Machine-learning estimates, not calculations

According to ML-predicted HSE06, a nearest-neighbor pair of a Mn_Hf substitution and Fe in place of one Hf atom in HfO2 [Pca21] (remark: shallow levels aren't counted) has a transition level above valence band (+3/+2) of 0.5 eV.